Neural-network predictions for possibly hypothetical materials (not first-principles results).

- InGaP (In content 87.5%)/MgSSe (Se content 18.75%) on a (001) InP substrate: ML-HSE06+SOC (remark: this method failed a lab check) VBM of the first layer relative to the second layer 1.6 eV
- InGaSb (In content 50%)/AlAsSb (Sb content 87.5%) on a (110) InAs0.4375P0.5625 substrate: ML-HSE06+SOC (remark: this method failed a lab check) VBM of the first layer relative to the second layer 0.7 eV
- ZnSTe (Te content 68.75%)/MgSTe (Te content 12.5%) on a (110) GaAs substrate: ML-HSE06+SOC (remark: this method failed a lab check) VBM of the first layer relative to the second layer 1.5 eV
- InAsP (P content 62.5%)/Hg0.3125Zn0.125Cd0.375Mg0.1875Se on a (001) AlAs substrate: ML-HSE06+SOC (remark: this method failed a lab check) VBM of the first layer relative to the second layer 0.5 eV